# Output of a DFT surrogate for possibly hypothetical materials (not calculations)

Formula; Space group; Method; Formation enthalpy [eV per atom]
Fr2Hg2Sb4SnZn; P2_12_12; ML-DFT-HSE06; -0.25
Th2MoO4(SbO4)2; Cm; ML-DFT-r2SCAN; -2.51
Hf3IrS8; R-3m; ML-r2SCAN+rVV10; -1.37
S8Tb4Ti; F-43m; ML-DFT-r2SCAN; -2.09